Predictions of a model fitted to DFT for possibly hypothetical materials (not simulated directly):

ML-r²SCAN run on CrVNaRbO5 in P3m1 finished: r2SCAN E_g w/o SOC = 2.18 eV
ML-r²SCAN run on CsRbMoSe4 (cesium rubidium molybdenum selenide) in P2_1/m finished: r2SCAN E_g w/o SOC = 1.33 eV
ML-r²SCAN run on HfOSe in P2_13 finished: r2SCAN E_g w/o SOC = 2.82 eV
ML-r²SCAN run on KHIBr in Cm finished: r2SCAN E_g w/o SOC = 4.49 eV
ML-r²SCAN run on CuBF5 in C2/c finished: r2SCAN E_g w/o SOC = 1.97 eV
ML-r²SCAN run on Fr2NaEuCl6 (francium sodium europium chloride) in Fm-3m finished: r2SCAN E_g w/o SOC = 0.72 eV
ML-r²SCAN run on Y14H24Ag2F4Po4S4 in P-1 finished: r2SCAN E_g w/o SOC = 1.47 eV
ML-r²SCAN run on Tl3Ga5O12 (thallium gallium oxide) in Ia-3d finished: r2SCAN E_g w/o SOC = 1.27 eV
ML-r²SCAN run on RbIO3 in R3c finished: r2SCAN E_g w/o SOC = 3.42 eV
ML-r²SCAN run on Ni2S9 (nickel sulfide) in P-1 finished: r2SCAN E_g w/o SOC = 0.73 eV
ML-r²SCAN run on LaSCl in Pnma finished: r2SCAN E_g w/o SOC = 2.56 eV
ML-r²SCAN run on AgK5I3Cl3 in Pnma finished: r2SCAN E_g w/o SOC = 3.74 eV